{"formula": "Pbcn FeAl₃Si₂(001) on F4̄3m InAs(110), coincidence cell 2", "xc": "ML-r²SCAN+rVV10", "remark": "this method failed a lab check", "ideal work of separation [J/m^2]": 1.5}
{"formula": "C2/m AlWO4(20-1) on P63/m Si3N4(10-10)", "xc": "ML-r²SCAN+rVV10", "remark": "this method failed a lab check", "ideal work of separation [J/m^2]": 1.7}
{"formula": "Fd-3m Mg2GeO4(110) on P4/mbm Hf3Si2(110)", "xc": "ML-r²SCAN+rVV10", "remark": "this method failed a lab check", "ideal work of separation [J/m^2]": 4.1}
{"formula": "Fm-3m Co(100) on Fdd2 Ag2O3(110)", "xc": "ML-r²SCAN+rVV10", "remark": "this method failed a lab check", "ideal work of separation [J/m^2]": 5.7}